Output of a DFT surrogate.

* Na$_{2}$CrAsO$_{7}$C (P2$_{1}$/m): ML-hybrid DFT (HSE06) electronic permittivity 2.7